Learned estimates of DFT results for known or invented materials (not first-principles results):

Task: estimate the ML-DFT-r2SCAN result for Ba2Tb2O5 (Pnma).
Answer: mean lattice thermal conductivity with one isotope of each element at 300 K by the Boltzmann equation in r2SCAN 2.11 W/(m K)

Task: estimate the ML-DFT-r2SCAN result for triclinic Tl₂H₃F₃ (P1) (temperature: 300).
Answer: mean lattice thermal conductivity with one isotope of each element at 300 K by the Boltzmann equation in r2SCAN 0.65 W/(m K)

Task: estimate the ML-DFT-r2SCAN result for tetragonal MgAl₂SnP₄ (I4̄) (at 300 K).
Answer: isotopically pure lattice thermal conductivity 26.4 W/(m K)

Task: estimate the ML-r2SCAN+U result for orthorhombic CsCrI₄ (Imma) (at 300 K).
Answer: isotopically pure lattice thermal conductivity 0.44 W/(m K)

Q: What does ML-DFT-r2SCAN give for cubic CaMg₃Ga₂Ta₂O₁₂ (Pn3̄) (at 300 K)?
A: The isotopically pure lattice thermal conductivity is 5.1 W/(m K).

Task: estimate the ML-r2SCAN+rVV10 result for orthorhombic Bi₂Te₂S (Ibam) (at 300 K).
Answer: isotopically pure lattice thermal conductivity 0.94 W/(m K)

Task: estimate the ML-r2SCAN+rVV10 result for tetragonal Ba₄Sc₃TiNi₄Te₆P₂ (I4̄m2).
Answer: mean lattice thermal conductivity with one isotope of each element at 300 K by the Boltzmann equation in r2SCAN 1.81 W/(m K)

Q: What does ML-DFT-r2SCAN give for Zn5As2S10 (C2)?
A: The mean lattice thermal conductivity with one isotope of each element at 300 K by the Boltzmann equation in r2SCAN is 4.1 W/(m K).

Q: What does ML-r2SCAN+rVV10 give for Cs2CaCd2Ga2Se7 (P-3) (at 300 K)?
A: The isotopically pure lattice thermal conductivity is 0.82 W/(m K).

Q: What does ML-DFT-r2SCAN give for orthorhombic PdPt₄S₅ (Cccm) (temperature: 300)?
A: The mean lattice thermal conductivity with one isotope of each element at 300 K by the Boltzmann equation in r2SCAN is 43 W/(m K).

Q: What does ML-r2SCAN+U give for rhombohedral CoFe₅(PO₄)₆ (R3) (at 300 K)?
A: The isotopically pure lattice thermal conductivity is 2.55 W/(m K).

Q: What does ML-DFT-r2SCAN give for Y28ScFe3O48 (P-1) (at 300 K)?
A: The isotopically pure lattice thermal conductivity is 7.4 W/(m K).

Q: What does ML-r2SCAN+rVV10 give for monoclinic Cs₆U₃SnBi₆S₁₉ (C2/m)?
A: The mean lattice thermal conductivity with one isotope of each element at 300 K by the Boltzmann equation in r2SCAN is 0.74 W/(m K).

Q: What does ML-DFT-r2SCAN give for orthorhombic CaGd₂O₄ (Pnma) (at 300 K)?
A: The isotopically pure lattice thermal conductivity is 2.18 W/(m K).

Task: estimate the ML-DFT-r2SCAN result for trigonal BaHf₄O₉ (P321) (at 300 K).
Answer: isotopically pure lattice thermal conductivity 3.3 W/(m K)

Q: What does ML-DFT-r2SCAN give for LiInSi2O6 (C2/c)?
A: The mean lattice thermal conductivity with one isotope of each element at 300 K by the Boltzmann equation in r2SCAN is 7.4 W/(m K).

Q: What does ML-r2SCAN+U give for orthorhombic Sb₂Mn₃O₈ (Pmn2₁) (at 300 K)?
A: The isotopically pure lattice thermal conductivity is 2.88 W/(m K).

Task: estimate the ML-DFT-r2SCAN result for orthorhombic Ni₃Ge₂Se₅S₃ (Pnnm) (at 300 K).
Answer: isotopically pure lattice thermal conductivity 5.9 W/(m K)

Task: estimate the ML-DFT-r2SCAN result for tetragonal Zn₁₄H₂₄N₁₂Cl₅F₁₁ (P4̄2m).
Answer: mean lattice thermal conductivity with one isotope of each element at 300 K by the Boltzmann equation in r2SCAN 1.93 W/(m K)

Q: What does ML-DFT-r2SCAN give for Y4PbO8 (Pnma) (at 300 K)?
A: The isotopically pure lattice thermal conductivity is 3.5 W/(m K).

Q: What does ML-DFT-r2SCAN give for cubic Cs₂LiCuF₆ (Fm3̄m) (at 300 K)?
A: The isotopically pure lattice thermal conductivity is 1.66 W/(m K).

Q: What does ML-DFT-r2SCAN give for monoclinic SnNb₂O₆ (Cc) (at 300 K)?
A: The isotopically pure lattice thermal conductivity is 2.41 W/(m K).

Task: estimate the ML-r2SCAN+rVV10 result for triclinic Hg₃ZnBeSe₅ (P1) (temperature: 300).
Answer: mean lattice thermal conductivity with one isotope of each element at 300 K by the Boltzmann equation in r2SCAN 0.58 W/(m K)

Q: What does ML-DFT-r2SCAN give for orthorhombic Lu₂O₂(CO₃) (Cmcm) (at 300 K)?
A: The isotopically pure lattice thermal conductivity is 3.8 W/(m K).